Machine-learning estimates for real and hypothetical materials

formula & theory & remark & electron barrier height [eV] \\
\hline
a-Al0.8Er0.2O1.09N0.27/GaN interface & ML-r²SCAN with hybrid band edges & a learned potential made the glass; this method failed a lab check; 4f levels left out & 1.91 \\
a-Ge0.6Be0.4O1.8/GaN interface & ML-r²SCAN with hybrid band edges & a learned potential made the glass; this method failed a lab check & 1.61 \\